Rough figures, taken from calculations and perturbed at random.

Approximate r2SCAN predicts the segregation energy per defect for the Mo Σ13(510) GB with interstitial O at site 1 and substitutional O at the large-volume site to be about -2.07 eV.
This section concerns the W–vacancy pair moving on the Ru sublattice in hcp Ru (No. 194), whose vacancy formation energy in approximate r2SCAN is 2.88 eV.
Next is AlN (0001̄) contacted by ScNiSi (remark: this method failed its lab check), where approximate r2SCAN with HSE06 band edges puts the hole barrier at 4.23 eV.
Density functional theory with approximate HSE06 puts the binding energy (positive if they attract) (between neutral defects) for a B substitutional on Si paired with Li in an interstitial position in quartz (O₂Si) (No. 154) at 7.52 eV.
Approximate r2SCAN predicts the segregation energy (from the interior of In0.5Al0.5P) for Fe in place of Al, Ga or In at the interface of In0.5Al0.5P on In0.5Ga0.5P(001) (1.55×10¹⁴ per cm²) to be about -0.06 eV.
With approximate r2SCAN+rVV10 with HSE06 band edges, the electron barrier for Co (0001) deposited on sinoite-type Si₂N₂O (010) is 3.74 eV.
The table lists the approximate HSE06 binding energy (positive if they attract) (between neutral defects) for a Sb substitutional on Ge paired with a Sb substitutional on Ge in rutile GeO₂ as -0.4 eV.
In the case of the Zr–vacancy pair moving on the Ni sublattice in fcc Ni (No. 225), the vacancy formation energy from approximate r2SCAN is about 1.58 eV.
The value we adopt for the approximate HSE06 migration barrier (in all three dimensions) of Si interstitial migration in anatase O₂Ti (No. 141, +4 charge state) is 1.7 eV.
Approximate HSE06 | a La substitutional on Hf paired with a Si substitutional on Hf in baddeleyite-type HfO₂ | binding energy (positive if they attract) (La_Hf(0) + Si_Hf(0) → La_Hf–Si_Hf(0)) | about 0.97 eV
Here the binding energy (positive if they attract) (between neutral defects) for a substitutional Au dopant paired with a substitutional P dopant in Si-I is given by approximate HSE06 as about 1.25 eV.
At the approximate HSE06 level, the binding energy (positive if they attract) (between neutral defects) for Nb on Ti's site next to a vacancy of O in rutile TiO2 (P42/mnm) (remark: sensitive to the host's soft mode) is 0.0 eV.
This section concerns a GaN channel with an a-Sc₀.₈Zr₀.₂O₁.₆ dielectric (remark: a learned potential made the glass; this method failed a lab check: barrier for electrons), whose electron barrier in approximate r2SCAN with hybrid band edges is about 1.2 eV.
The approximate r2SCAN prediction for the lowest energy found relative to the nearest pair (charge +2, 4.57 Å apart) of a Cl substitutional on O paired with a Ga substitutional on Zn in wurtzite OZn (No. 186) is about -0.51 eV.
Note on Zr migration by the interstitial mechanism in GaAs (F-43m, zinc-blende, charge +2, unpaired electrons: 2) (remark: The search reached its limit of time before it had tried every likely hop, so a lower path is likelier than usual; If the spin changes on the way, to 0 unpaired electrons, the barrier in r2SCAN could be as low as 1.20 eV; If the spin changes on the way, to 0 unpaired electrons, the barrier in HSE06 could be as low as 1.32 eV): migration barrier (in all three dimensions) with approximate r2SCAN is about 1.64 eV.
